ML-r2SCAN+rVV10 gives zirconium selenite (Zr(SeO3)2) (space group P-3m1) an electron effective mass m* of 1.05 m_e.

ML-DFT-r2SCAN gives Na8LiMgF11 (space group Pna21) an electron effective mass m* of 0.60 m_e.

ML-r2SCAN+U gives NiMo2Bi2O10 (space group P-1) an electron effective mass m* of 3.0 m_e.

ML-r2SCAN+rVV10 predicts that FrRb4Br5 (space group Immm) has an electron effective mass m* of 0.37 m_e.